# Predictions of a model fitted to DFT for materials that may not exist

According to ML-DFT-r2SCAN, the (010) surface of Al5S3Se3 (Cc) has an IP of 5.4 eV.